1. Cs3Rb4TlF8 [Pm, no. 6]: ML-r2SCAN me* 1.13 mₑ
2. N6H7BrO4 [P-1, no. 2]: ML-r2SCAN+rVV10 me* 4.8 mₑ
3. C8H8N2O4S2 [P-1, no. 2]: ML-r2SCAN+U me* 4.3 mₑ
4. SrY2Se4 [I-42d]: ML-r2SCAN+rVV10 me* 0.75 mₑ
5. Nd2GeB2O8 [Pbcn]: ML-r2SCAN me* 0.75 mₑ
6. Ga3AsSe7 [C2221, no. 20]: ML-r2SCAN me* 0.43 mₑ
7. BaGa4Te7 [Pmn21, no. 31]: ML-r2SCAN me* 0.47 mₑ
8. CsKAgSb [P21/m, no. 11]: ML-r2SCAN+rVV10 me* 0.40 mₑ
9. KRbWO4 [C2/m, no. 12]: ML-r2SCAN me* 0.78 mₑ
10. CsTeS3 [P-1, no. 2]: ML-r2SCAN+rVV10 me* 0.67 mₑ
11. Sr3HfO5 [Fm-3m]: ML-r2SCAN me* 0.50 mₑ
12. H9C8SN3O5 [P1, no. 1]: ML-r2SCAN+rVV10 me* 6.7 mₑ
13. Mg3Ga2As4 [C2/c]: ML-r2SCAN me* 0.242 mₑ
14. CuAl7W12O48 [P1]: ML-r2SCAN me* 24.9 mₑ
15. germanium disulfide [I41/acd, no. 142]: ML-r2SCAN+rVV10 me* 0.89 mₑ
16. Ca2OsPuO6 [C2/m, no. 12]: ML-r2SCAN me* 2.70 mₑ
17. Rb6LiBe2CuH12 [Pmc21, no. 26]: ML-r2SCAN me* 0.92 mₑ
18. CoTi3O8 [R-3m, no. 166]: ML-r2SCAN+rVV10 me* 5.0 mₑ
19. NaTiVF6 [C2/c, no. 15]: ML-r2SCAN+U me* 28 mₑ
20. Sn4H7IN2Na2O4Se [Imma, no. 74]: ML-r2SCAN+rVV10 me* 0.50 mₑ
21. Rb3Cr2I9 [P63/mmc, no. 194]: ML-r2SCAN+U+rVV10 me* 2.13 mₑ
22. Cs2SeOF4 [Cmcm]: ML-r2SCAN me* 3.0 mₑ
23. CsAg2Tl3I6 [C2/m, no. 12]: ML-r2SCAN+rVV10 me* 0.44 mₑ
24. Bi(HPO4)(H2PO4)·H2O [P21/c, no. 14]: ML-r2SCAN+rVV10 me* 2.25 mₑ
25. RaSrSiS4 [Imma, no. 74]: ML-r2SCAN+rVV10 me* 0.55 mₑ
26. Zr9Cr8Ni2O26 [P21, no. 4]: ML-r2SCAN+U me* 11.0 mₑ
27. Ca6Mg4As5N15 [P1]: ML-r2SCAN me* 0.45 mₑ
28. S6H4Cl2 [P21/c, no. 14]: ML-r2SCAN+rVV10 me* 1.44 mₑ
29. YAgSe2 [I41md, no. 109]: ML-r2SCAN me* 0.260 mₑ
30. CuGa6AsS5 [P31m, no. 157]: ML-r2SCAN me* 0.225 mₑ
31. Tl2SnCl2 [P-3m1, no. 164]: ML-r2SCAN+rVV10 me* 0.272 mₑ
32. Li3Cd2CuGe2S8 [P-1, no. 2]: ML-r2SCAN me* 0.33 mₑ